Estimated by a model fitted to DFT

polar orthorhombic HfO2, nearest-neighbour configuration of one Ag atom in place of a host Hf atom and an extra Fe atom between lattice sites / ML-predicted HSE06 / binding energy evaluated at the conduction band's bottom: -0.08 eV
2H-WSe2, Cl_Se-Sc_W complex / ML-predicted HSE06 / binding energy for all-neutral constituents: 2.23 eV